About these data: all values are estimated by a machine-learned model of the named method and are neither calculated nor measured. Some random noise has been added.

Using ML-estimated r2SCAN, we find that the relaxed work of separation (cost per unit area of detaching the film, with the impurity on the more favourable face) for Pd(111) bonded to Nb2O5(111) (B-type pentoxide structure) with an amount of B equivalent to 0.60 ML in between (remark: not checked against measurements) is 1.3 J/m².
For the Ag(001)/SnO2(110) (rutile structure) interface after the addition of 4.7 atoms/nm² of H (remark: this method failed a lab check: a work of adhesion's change between two substrates), the relaxed adhesion energy (work per area to split the interface, minimized over which surface keeps the impurity) at the ML-estimated r2SCAN+rVV10 level of theory is 0.8 J/m².
For a system consisting of an overlayer of Bi(0001) on ruthenium diboride-type RuB2(110) with 0.86 ML of S at the buried interface (remark: not checked against measurements), the ML-estimated r2SCAN work of separation (relaxed, with the impurity staying on whichever surface gives the lower energy) is about 0.11 J/m².
As for Pt(111) on SrF2(110) (fluorite structure) with Ti at a coverage of 0.36 ML between them (remark: not checked against measurements), the work of separation (relaxed, with the impurity staying on whichever surface gives the lower energy) with ML-estimated r2SCAN comes out at about 1.29 J/m².
Turning to Sn(100) in contact with δ-MoN-type MoN(0001) across an interface containing Cl impurities at 1.2e15 cm⁻² (remark: not checked against measurements), the ML-estimated r2SCAN interfacial work of separation amounts to 0.99 J/m².
Our ML-estimated r2SCAN+rVV10 estimate of the relaxed interfacial work of separation for the Sb(0001)/LaPO4(010) (monazite structure) stack with 1.2e15 atoms/cm² of S between the layers (remark: this method failed a lab check: a work of adhesion's change between two substrates) is 0.5 J/m2.
Note on the Ba(110)/TiN(110) (rock salt structure) boundary decorated with H at 1/3 monolayer coverage (remark: this method has passed no lab check, and failed one on pairs that react): relaxed separation work (lower of the values for leaving the impurity on the film or on the substrate) with ML-estimated r2SCAN+rVV10 is about 2.12 J/m².
This section concerns MgF2(110) (rutile structure) covered first with an amount of Zr equivalent to 1/2 ML and then with Cu(001) (remark: not checked against measurements), whose work of separation in ML-estimated r2SCAN is 1.06 J/m2.
The ML-estimated r2SCAN value of the relaxed work of adhesion for W(110) deposited over an amount of H equivalent to 0.60 ML on β-gallia-type Ga2O3(100) (remark: not checked against measurements) is 0.1 J/m2.
For the interfacial work of separation (both surfaces relaxed, impurity retained by the one that binds it more strongly) of Sb(0001) bonded to ε-TaN-type TaN(10-11) with C at a dose of 4.5e14 cm^-2 in between (remark: not checked against measurements), ML-estimated r2SCAN yields about 0.18 J/m².
The relaxed film-substrate work of separation obtained with ML-estimated r2SCAN for the Fe(110)/Pt-ended PtCoO2(0001) (delafossite structure) stack with 2.9 atoms of B per square nanometre between the layers (remark: not checked against measurements) is 5.3 J/m².
The value we adopt for the ML-estimated r2SCAN+rVV10 interfacial work of separation of a layer of Ag(001) on a substrate of molybdenum disilicide-type WSi2(001) with 0.55 ML of Cl sandwiched between them (remark: this method has passed no lab check, and failed one on pairs that react) is 0.7 J/m2.
Modelling N-ended tungsten carbide-type TaN(0001) coated with In(101), with an amount of O equivalent to 0.86 ML at the boundary (remark: not checked against measurements) with ML-estimated r2SCAN, one finds that the impurity-modified work of separation is about 1.2 J/m².
